Estimates for ideal, clean interfaces

Crystal & Method & Remark & Result \\
\hline
CaTi$_{2}$O$_{4}$(001)/RbCl(100) & ML-estimated r2SCAN+rVV10 & this method failed a lab check: work of separation & ideal work of separation (W$_{sep}$) 0.8 J m-2 \\
Os(0001)/BaSb$_{2}$O$_{6}$(10$\bar{1}$1) & ML-estimated r2SCAN+rVV10 & this method failed a lab check: work of separation & ideal work of separation (W$_{sep}$) 1.7 J m-2 \\
LaRh(001)/ZrSiSe(001) & ML-estimated r2SCAN+rVV10 & - & ideal work of separation (W$_{sep}$) 1.3 J m-2 \\
BaZrO$_{3}$(100)/YSF(10$\bar{1}$0) & ML-estimated r2SCAN+rVV10 & - & ideal work of separation (W$_{sep}$) 0.6 J m-2 \\
AcH$_{2}$(111)/Sb$_{2}$Te$_{2}$Se(0001) & ML-estimated r2SCAN+rVV10 & this method failed a lab check: work of separation & ideal work of separation (W$_{sep}$) 1.1 J m-2 \\
YZn(110)/Al(100) & ML-estimated r2SCAN+rVV10 & - & ideal work of separation (W$_{sep}$) 2.3 J m-2 \\
I-4 Zr3Te(100) on P21/c Ca3WO6(001) & ML-estimated r2SCAN+rVV10 & this method failed a lab check: work of separation & ideal work of separation (W$_{sep}$) 2.3 J m-2 \\
Li(100)/RuGe(100) & ML-estimated r2SCAN+rVV10 & this method failed a lab check: work of separation & ideal work of separation (W$_{sep}$) 2.3 J m-2 \\
Nb(110) on Sn-ended SrSnO3(010) (orthorhombic perovskite structure) & ML-estimated r2SCAN+rVV10 & this method failed a lab check: a work of adhesion's change between two substrates & separation work 4.1 J m-2 \\
Ti(0001)/Sr$_{2}$Ge(100) & ML-estimated r2SCAN+rVV10 & this method failed a lab check: work of separation & ideal work of separation (W$_{sep}$) 1.5 J m-2 \\
Au(111) deposited on B$_{2}$O$_{3}$(01$\bar{1}$1) (trigonal boria type) & ML-estimated r2SCAN+rVV10 & this method failed a lab check: a work of adhesion's change between two substrates & separation work 0.3 J m-2 \\
GaGeTe(0001)/BaZnOS(011) & ML-estimated r2SCAN+rVV10 & - & ideal work of separation (W$_{sep}$) 0.4 J m-2 \\
Pnma Cr3C2(001) on Ama2 Sr2SnS4(100) & ML-estimated r2SCAN+rVV10 & this method failed a lab check: work of separation & ideal work of separation (W$_{sep}$) 1.9 J m-2 \\
Sc$_{3}$InN(100)/SrCaSn(100) & ML-estimated r2SCAN+rVV10 & this method failed a lab check: work of separation & ideal work of separation (W$_{sep}$) 1 J m-2 \\
Cmcm ZrGe2(001) on I4/mmm In(110) & ML-estimated r2SCAN+rVV10 & - & ideal work of separation (W$_{sep}$) 1.3 J m-2 \\
Pm-3m FeRh(110) on P21212 Pd7Se4(010) & ML-estimated r2SCAN+rVV10 & - & ideal work of separation (W$_{sep}$) 2.9 J m-2 \\